Output of a DFT surrogate for possibly hypothetical materials.

At the ML-r²SCAN+rVV10 and r²SCAN level, Ag2CdGeTe2S2 [C2, monoclinic] shows a maximum thickness-mode electromechanical coupling coefficient k_t² of 0.9 %. At the ML-r²SCAN level, BaB2(P2O7)2 [P-1, triclinic] (at 300 K) shows a heat-capacity-weighted phonon–phonon linewidth in per cent of frequency of 1.4.